Approximate values: calculated results with some random noise added.

If you need the Q<sub>d</sub> for the cobalt–vacancy pair moving on the silver sublattice in fcc silver (Fm-3m, cubic), approximate DFT (r2SCAN) gives about 1.6 eV.
The pairing energy (energy cost of separating the pair) for neutral pair from neutral constituents obtained with approximate hybrid DFT (HSE06) for the selenium–selenium complex (Se<sub>P</sub>–Se<sub>P</sub>) in zincblende indium phosphide (F-43m, cubic) is about -0.42 eV.
Property: valence-edge offset (barrier for holes); system: a-Ta<sub>0.6</sub>Dy<sub>0.4</sub>O<sub>2.1</sub>/GaN (remark: a learned potential made the glass; 4f levels left out); approximate r2SCAN with hybrid band edges value: 1.01 eV.
The approximate r2SCAN with HSE06 band edges value of the p-type SBH for TiSi on top of InAlP<sub>2</sub> (110) (remark: this method failed a lab check: a barrier's change between two contacts on one III–V crystal; this method failed a lab check: a barrier's change between two nitrides or other such compounds on Si or Ge) is 0.81 eV.
With approximate r2SCAN+rVV10 with HSE06 band edges, the p-type SBH for Cmcm VB(010) on R-3m SrNiF6(11-20) (remark: this method failed a lab check: a barrier's change between two metals on one substrate) is about 3.16 eV.
We consider the palladium–vacancy pair moving on the ruthenium sublattice in hcp ruthenium (P6<sub>3</sub>/mmc, hexagonal), for which the approximate DFT (r2SCAN) formation energy of a vacancy is 3.2 eV.
Evaluating the migration barrier along [0 0 1] for the silicon–vacancy pair moving on the germanium sublattice in rutile germania (P4<sub>2</sub>/mnm, tetragonal, charge state -4) with approximate hybrid DFT (HSE06) gives 2.4 eV.
For In_Si at the GaP/Si(001) heterointerface (1.69×10¹⁴ per cm²), approximate hybrid DFT (HSE06) gives the dopant segregation energy (interface minus Si bulk) as about -0.91 eV.
Density functional theory with approximate DFT (r2SCAN) puts the pairing energy (energy cost of separating the pair) for Al<sub>Hf</sub><sup>1-</sup> + Sn<sub>Hf</sub><sup>2-</sup> ⇌ (Al<sub>Hf</sub>-Sn<sub>Hf</sub>)<sup>3-</sup> for Al on Hf's site next to Sn on Hf's site in monoclinic HfO2 (P21/c) at about 0.07 eV.
Approximate DFT (r2SCAN) predicts the interface segregation energy with respect to a bulk-like site in Si<sub>0.75</sub>Ge<sub>0.25</sub> for Li as an interstitial at the interface of Si on Si0.75Ge0.25(001) (0.83×10¹⁴ per cm²) (remark: the alloy is an ordered stand-in) to be about -0.01 eV.
For reference, the approximate r2SCAN (Ansatz, on a learned potential's structure, coarse mesh) per-defect segregation energy for a Σ11(332) grain boundary in Mo with S in hole 2 is -2.5 eV.
The approximate DFT (r2SCAN) number for the metastable (1+/0) donor level above the valence band of the gallium–fluorine complex (Ga<sub>Al</sub>–F<sub>O</sub>) in α-aluminum oxide (R-3c, rhombohedral) is about 6.04 eV.
In the case of the platinum–vacancy pair moving on the ruthenium sublattice in hcp ruthenium (P6<sub>3</sub>/mmc, hexagonal), the formation energy of a vacancy from approximate DFT (r2SCAN) is about 2.87 eV.
The table lists the approximate r2SCAN (Ansatz, on VASP's structure) segregation energy relative to the bulk for As for Si in the film (site 3, with 3 Y and 3 Si as neighbours) at a contact of amorphous Y0.33Si0.67 on Si, sample 4 as -1.36 eV.
In the approximate r2SCAN with HSE06 band edges description of La<sub>5</sub>Si<sub>3</sub> on top of In<sub>2</sub>AsP (110) (remark: this method failed its lab check), the p-type SBH is 1.07 eV.
Note that the approximate DFT (r2SCAN) relative energy when substituting for Si in the first Si atomic layer (main interface site = 0) for an interfacial Sb_Ge or Sb_Si defect in the Si<sub>0.5</sub>Ge<sub>0.5</sub>/Si(110) heterostructure (1.19×10¹⁴ per cm²) (remark: the alloy is an ordered stand-in) is about 0.0 eV.
Going by approximate HSE06 + spin-orbit coupling, the Φ<sub>Bn</sub> shift for Ga_Si at the a-Ti<sub>0.62</sub>(Si,Ge)0.38/Si<sub>0.5</sub>Ge<sub>0.5</sub> contact (sample 1, plane 3, site 1, neighbours: 2 Ge, 2 Si) should be about 0.47 eV.
Approximate hybrid DFT (HSE06) predicts the pairing energy (energy cost of separating the pair) for E<sub>F</sub> at the CBM for Ti on Hf's site next to Y on Zr's site in HfZrO4 (Pc, an ordered alloy) to be -0.17 eV.
